Machine-learning estimates, not calculations

Crystal & Space group & System & Theory & Result \\
\hline
monoclinic HfO2 & P21/c & Na on Hf's site next to interstitial Fe & ML-estimated hybrid DFT (HSE06) & E_b (positive = bound) for Na_Hf′′′ + Fe_i^••• → (Na_Hf-Fe_i)^× 3.34 eV \\
diamond cubic silicon & - & F_i–Li_i complex & ML-predicted hybrid DFT (HSE06) & E_b (positive = bound) for n-type limit, E_F = E_c 0.89 eV \\
Si2N2O & Cmc21 & O on N's site next to Ta on Si's site & ML-predicted hybrid DFT (HSE06) & E_b (positive = bound) for O_N^• + Ta_Si^• → (O_N-Ta_Si)^•• -0.56 eV \\
beta-Ga2O3 & C2/m & Re on Ga's site next to Ta on Ga's site & surrogate hybrid DFT (HSE06) & E_b (positive = bound) for neutral defects 0.38 eV \\
hexagonal boron nitride & - & In_B–Sn_B complex & ML-predicted hybrid DFT (HSE06) & E_b (positive = bound) for neutral defects 0.19 eV \\
monoclinic ZrO2 & P21/c & vacancy of O next to interstitial Li & ML-hybrid DFT (HSE06) & E_b (positive = bound) for V_O^× + Li_i^• → (V_O-Li_i)^• 0.66 eV \\
wurtzite AlN & P63mc & Sc on Al's site next to interstitial Cr & ML-hybrid DFT (HSE06) & E_b (positive = bound) for Sc_Al^× + Cr_i^• → (Sc_Al-Cr_i)^• 0.33 eV \\
α-quartz silicon dioxide & #154 & Na_Si–N_i complex & estimated hybrid DFT (HSE06) & E_b (positive = bound) for Na_Si′ + N_i^× → (Na_Si-N_i)′ 3.88 eV \\
4H-silicon carbide & - & C_Si–Co_C complex & surrogate hybrid DFT (HSE06) & E_b (positive = bound) for C_Si^× + Co_C^• → (C_Si-Co_C)^• 2.19 eV \\
B3 aluminum arsenide & - & Li_i–N_i complex & estimated hybrid DFT (HSE06) & E_b (positive = bound) for neutral defects 2.11 eV \\
bixbyite indium sesquioxide & #206 & Li_In–Ti_In complex & surrogate hybrid DFT (HSE06) & E_b (positive = bound) for Li_In′′ + Ti_In^• → (Li_In-Ti_In)′ 1.02 eV \\
zinc-blende gallium(III) phosphide & #216 & Sc_Ga–Cu_i complex & surrogate hybrid DFT (HSE06) & E_b (positive = bound) for Sc_Ga^× + Cu_i′ → (Sc_Ga-Cu_i)′ 0.33 eV \\
ZB indium(III) phosphide & - & As_In–O_P complex & ML-predicted hybrid DFT (HSE06) & E_b (positive = bound) for As_In^× + O_P^× + e⁻ → (As_In-O_P)′ 1.22 eV \\
cubic diamond (carbon) & - & S_C–O_i complex & ML-predicted hybrid DFT (HSE06) & E_b (positive = bound) for S_C^• + O_i′′ → (S_C-O_i)′ 4.49 eV \\
zinc-blende gallium(III) arsenide & - & Mn_Ga–Cu_i complex & ML-estimated hybrid DFT (HSE06) & E_b (positive = bound) for E_F = E_v + E_g/2 0.64 eV \\
zinc-blende cadmium telluride & #216 & V_Cd–Li_i complex & ML-estimated hybrid DFT (HSE06) & E_b (positive = bound) for V_Cd^× + Li_i^• → (V_Cd-Li_i)^• 0.26 eV \\
hexagonal gallium(III) nitride & - & Ag_Ga–Mg_Ga complex & ML-predicted hybrid DFT (HSE06) & E_b (positive = bound) for neutral defects 0.62 eV \\
IGZO & #10 & La_Zn–Li_Zn complex, chemically ordered alloy & ML-hybrid DFT (HSE06) & E_b (positive = bound) for E_F = E_v + E_g/2 0.56 eV \\
rutile germanium oxide & - & S_O–V_O complex & ML-predicted hybrid DFT (HSE06) & E_b (positive = bound) for neutral defects 0.51 eV \\
β-silicon nitride & - & C_N–C_N complex & estimated hybrid DFT (HSE06) & E_b (positive = bound) for neutral defects 0.83 eV \\
HfZrO4 & Pc & vacancy of Hf next to interstitial Mn, an ordered alloy & surrogate hybrid DFT (HSE06) & E_b (positive = bound) for V_Hf′ + Mn_i^••• → (V_Hf-Mn_i)^•• 4.75 eV \\
α-aluminium oxide & #167 & Ga_Al–Ni_i complex & estimated hybrid DFT (HSE06) & E_b (positive = bound) for Ga_Al^× + Ni_i^•• → (Ga_Al-Ni_i)^•• 0.12 eV \\
B4 zinc(II) oxide & - & Cl_O–Sr_Zn complex & ML-predicted hybrid DFT (HSE06) & E_b (positive = bound) for neutral defects -0.06 eV \\
hafnon (hafnium orthosilicate) & - & In_Si–Cu_i complex & surrogate hybrid DFT (HSE06) & E_b (positive = bound) for In_Si′ + Cu_i′ → (In_Si-Cu_i)′′ 0.39 eV \\